Machine-learning estimates, not calculations

zincblende silicon carbide, defect pair of nitrogen substituting for carbon and chlorine substituting for carbon; ML-estimated HSE06 hybrid DFT; pair binding energy (Cl_C^{2+} + N_C^{+} ⇌ (Cl_C-N_C)^{3+}, positive if bound) -0.78 eV
ordered Hf0.5Zr0.5O2 (space group Pc), defect pair of a zirconium vacancy and indium substituting for zirconium, long-range-ordered alloy; ML-predicted HSE06 hybrid DFT; pair binding energy (In_Zr^{-} + V_Zr^{2-} ⇌ (In_Zr-V_Zr)^{3-}, positive if bound) 0.09 eV
bixbyite indium oxide, defect pair of tungsten substituting for indium and tantalum substituting for indium; estimated HSE06 hybrid DFT; pair binding energy (Ta_In^{2+} + W_In^{3+} + e⁻ ⇌ (Ta_In-W_In)^{4+}, positive if bound) -1.14 eV
beta-Si3N4 (space group P63/m), Ti on Si's site next to Y on Si's site; surrogate HSE06 hybrid DFT (remark: shallow levels aren't counted); (0/−) charge transition level above the VBM 0.92 eV
wurtzite gallium nitride (space group P63mc), V_Ga-mediated Ta_Ga diffusion, -3 charge state; ML-estimated HSE06 hybrid DFT; migration barrier 2.59 eV
diamond (carbon), defect pair of the cobalt interstitial and the cobalt interstitial; ML-HSE06 hybrid DFT (remark: shallow levels aren't counted); (2+/+) charge transition level above the VBM 2.26 eV
diamond cubic silicon, defect pair of the manganese interstitial and a substitutional arsenic impurity; ML-estimated HSE06 hybrid DFT; pair binding energy (Fermi energy at the valence band edge, positive if bound) -0.71 eV
monoclinic zirconia (space group P21/c), defect pair of tin substituting for zirconium and nickel substituting for zirconium; ML-HSE06 hybrid DFT; pair binding energy (neutral defects, positive if bound) 0.21 eV
HfO2 (space group Pca21), Si on Hf's site next to interstitial vanadium (V, which isn't a vacancy); surrogate HSE06 hybrid DFT (remark: shallow levels aren't counted); (0/−) charge transition level below the CBM 1.45 eV
low quartz (silica), defect pair of the potassium interstitial and arsenic substituting for silicon; ML-HSE06 hybrid DFT (remark: shallow levels aren't counted); (0/2−) charge transition level above the VBM 7.1 eV
zincblende gallium arsenide, defect pair of the potassium interstitial and an arsenic vacancy; ML-HSE06 hybrid DFT (remark: shallow levels aren't counted); (0/2−) charge transition level above the VBM 1.27 eV
alpha-Al2O3 (space group R-3c), Re on Al's site next to interstitial H; ML-estimated HSE06 hybrid DFT (remark: shallow levels aren't counted); (5+/4+) charge transition level below the CBM 7.73 eV
monoclinic gallium oxide, defect pair of the manganese interstitial and beryllium substituting for gallium; ML-estimated HSE06 hybrid DFT; pair binding energy (Be_Ga^{-} + Mn_i^{3+} ⇌ (Be_Ga-Mn_i)^{2+}, positive if bound) 2.38 eV
zircon-type hafnium silicate, defect pair of the nitrogen interstitial and zinc substituting for silicon; estimated HSE06 hybrid DFT (remark: shallow levels aren't counted); (2+/+) charge transition level above the VBM 0.6 eV
hexagonal boron nitride, defect pair of a nitrogen vacancy and magnesium substituting for boron; ML-HSE06 hybrid DFT; pair binding energy (Mg_B^{-} + V_N^{+} ⇌ (Mg_B-V_N)^{0}, positive if bound) 4.5 eV
IGZO (space group P2/m), defect pair of the vanadium interstitial and antisite indium on the oxygen sublattice, long-range-ordered alloy; estimated HSE06 hybrid DFT; pair binding energy (In_O^{-} + vanadium_i^{+} ⇌ (In_O-vanadium_i)^{0}, positive if bound) 1.65 eV